# Surrogate-model predictions for real and hypothetical materials (not simulated directly)

1. CdInAsS (R3m), C on As's site: ML-r2SCAN+rVV10 with HSE06 band edges (remark: further charges may be stable) transition level above valence band (0/-1) 0.02 eV
2. monoclinic AlIn₃N₄ (Pm), N_Al: ML-r2SCAN with HSE06 band edges (remark: further charges may be stable) transition level above valence band (0/-1) 1.62 eV
3. α-CaF₂, Li_Ca: ML-DD-RSH-CAM (remark: further charges may be stable) transition level above valence band (0/-1) 3.52 eV
4. olivine-type Mg₂SiSe₄, Si_Se: ML-DD-RSH-CAM (remark: further charges may be stable) transition level above valence band (0/-1) 2.37 eV